Rough figures, taken from calculations and perturbed at random

| Compound | Symmetry | Case | Theory | Remark | Result |
|---|---|---|---|---|---|
| zinc-blende InP | F-43m | Zn_In-V_P pair | approximate HSE06 | - | energy lowering upon pairing, Zn_In(-1) + v_P(+3) → Zn_In–v_P(+2) 1.44 eV |
| silicon | - | complex of C on the Si site and a Cu atom at an interstitial site | approximate HSE06 | - | fixed-charge binding energy for C_Si(0) + Cu_i(+1) → C_Si–Cu_i(+1) -0.28 eV |
| Hf0.5Zr0.5O2 in hafnia's polar orthorhombic form, with Hf and Zr in alternate (001) planes | - | Y substituting for Zr immediately neighbouring Al occupying one Hf site | approximate HSE06 | - | binding energy associated with Al_Hf(-1) + Y_Zr(-1) → Al_Hf–Y_Zr(-2) -0.3 eV |
| zircon-type ZrSiO4 | - | F-on-O substitution in the first coordination shell of one Y atom in place of a host Zr atom | approximate HSE06 | the host may rearrange around F_O–Y_Zr(-2); the host may rearrange around F_O(-1) | pair binding energy at total charge -2 0.13 eV |
| β-Ga2O3 | - | one Be atom in place of a host Ga atom next to the Sn_Ga substitutional defect | approximate HSE06 | - | +1/0 charge-state transition energy above the VBM 0.44 eV |
| anatase TiO2 | - | Ar_int in charge state 0 | approximate r2SCAN | - | activation energy for migration (in all three dimensions) 0.66 eV |
| 4H-silicon carbide | - | Ga dopant on a Si site next to a vanadium dopant on a Si site | approximate hybrid DFT (HSE06) | - | binding energy E$_{b}$ (positive means attraction) for ($\mathrm{Ga_{Si}}$-$\mathrm{vanadium_{Si}}$)$^{2-}$ formed from $\mathrm{Ga_{Si}}^{-}$ + $\mathrm{vanadium_{Si}}^{-}$ -0.52 eV |
| La2O3 | - | interstitially diffusing Ca in charge state +2, hexagonal | approximate r2SCAN | - | diffusion barrier (within the (0 0 1) plane) 1.76 eV |
| GaN | P63mc | Al on Ga moving with a neighbouring V_Ga with charge -3, wurtzite | approximate r2SCAN | - | rate-limiting migration barrier (within the (0 0 1) plane) 2.05 eV |
| α-quartz SiO2 | - | vacancy on the O sublattice with As occupying one Si site as its nearest neighbour | approximate HSE06 | - | binding energy in the neutral charge state 1.61 eV |
| HfSiO4 | I41/amd | complex of La on the Hf site and Y replacing a Hf atom | approximate HSE06 | - | binding energy (positive if they attract) (La_Hf(+1) + Y_Hf(-1) → La_Hf–Y_Hf(0)) 0.27 eV |
| rhombohedral LaAlO3 | - | Cl(O) diffusing via V(O) in charge state +3 | approximate HSE06 | The guest and the vacancy have formal charges of one sign, so they may repel, and be kept together only by the definition | migration enthalpy (in all three dimensions) 1.21 eV |
| Cu2O | Pn-3m | vacancy on the O site beside a Cu vacancy | approximate HSE06 | - | binding energy evaluated at the conduction band's bottom -0.1 eV |
| TiSi2 | - | Mo_Ti bound to a nearest-neighbour Ti vacancy, C54 | approximate r2SCAN | In r2SCAN the search met a form with two or more host atoms on other elements' sites, 1.2 eV under the path's top | migration barrier (in all three dimensions) 4.96 eV |
| w-AlN | - | one Ge atom in place of a host Al atom paired with H at an interstitial site at nearest-neighbour distance | approximate HSE06 | - | binding energy when E_F lies at mid-gap -0.3 eV |
| bixbyite In2O3 | - | F on O's site next to interstitial F | approximate HSE06 | - | +1/0 level, VBM-referenced 0.32 eV |